Estimates, from a fitted model

# ML-estimated room-temperature thermal conductivity [W m⁻¹ K⁻¹]; ML-estimated shear modulus G [gigapascals]; ML-estimated volume per atom [Å³]
ClDyO5WZn: 2.05 37 14.56
Co0.67Se1.84S0.16: 2.32 49 18.46
Ga2NiSe4: 3.68 21 22.4
cubic Cr2MnSe4 (Fd-3m, cubic): 3.09 27 21.3
CdSnN0.25As1.75: 2.44 26 26.0
NbHf2S3: 15.0 74 17.14
Rb0.9Cs0.1F: 1.20 12 23.3
CoFe1.81Cr0.19O4: 6.7 62 10.48